Surrogate-model predictions

Compound  Method  Remark  Interface separation energy [J m-2]
Ta2Ni (101) on a ScGe (001) substrate  ML-predicted r²SCAN+rVV10  -  3.4
MoC (11-20) on a SrTl (110) substrate  ML-predicted r²SCAN+rVV10  -  2.06
Ni3Se2 (10-11) on an AlAs (110) substrate  ML-predicted r²SCAN+rVV10  this method failed a lab check: work of separation  0.75
YGe (010) on a Ni2In3 (10-10) substrate  ML-predicted r²SCAN+rVV10  -  2.67
Tl2O (0001) on a KCuO2 (110) substrate  ML-predicted r²SCAN+rVV10  -  0.29
Zr5Al3C (0001) on a TaGe2 (0001) substrate  ML-predicted r²SCAN+rVV10  -  3.49
AlInP2 (001) [zincblende (100)] on a Na3AgO2 (001) substrate  ML-predicted r²SCAN+rVV10  -  1.36
Im-3m Nb(110) on I4/mcm Zr2Ni(211)  ML-predicted r²SCAN+rVV10  -  4.01